# ML estimates for known or invented materials (not calculations)

Tl2HgSnI4 (C2/m)
functional: ML-r2SCAN with spin–orbit coupling
valence-band spin-splitting coefficient α: 0.000 eV Å

orthorhombic Y₅Si₃N₉ (Cmce, no. 64)
functional: ML-r2SCAN with spin–orbit coupling
valence-band spin-splitting coefficient α: 0.000 eV Å

LaH2Cl (R-3m)
functional: ML-r2SCAN with spin–orbit coupling
valence-band spin-splitting coefficient α: 0.000 eV Å

monoclinic C₁₀H₁₀Br₂Cl₄N₂Sn₂U (C2/m, no. 12)
functional: ML-r2SCAN with spin–orbit coupling
valence-band spin-splitting coefficient α: 0.000 eV Å

MgIn2Se4 (R-3m)
functional: ML-r2SCAN with spin–orbit coupling
valence-band spin-splitting coefficient α: 0.000 eV Å

monoclinic B₁₂H₁₆N₂ (P2₁/c, no. 14)
functional: ML-r2SCAN with spin–orbit coupling
valence-band spin-splitting coefficient α: 0.000 eV Å

orthorhombic KH₂PI (Pmma, no. 51)
functional: ML-r2SCAN with spin–orbit coupling
valence-band spin-splitting coefficient α: 0.000 eV Å

monoclinic AgZn₄Al₂N₃O₇ (Cc, no. 9)
functional: ML-r2SCAN with spin–orbit coupling
valence-band spin-splitting coefficient α: 0.084 eV Å

Cs2LiRhF6 (Fm-3m)
functional: ML-r2SCAN with spin–orbit coupling
valence-band spin-splitting coefficient α: 0.000 eV Å

CeThSe4 (P4/mmm)
functional: ML-r2SCAN with spin–orbit coupling
valence-band spin-splitting coefficient α: 0.000 eV Å

cubic LaNaCs₂F₆ (Fm3̄m, no. 225)
functional: ML-r2SCAN with spin–orbit coupling
valence-band spin-splitting coefficient α: 0.000 eV Å

Rb2MgAt4 (Cm)
functional: ML-r2SCAN with spin–orbit coupling
valence-band spin-splitting coefficient α: 0.144 eV Å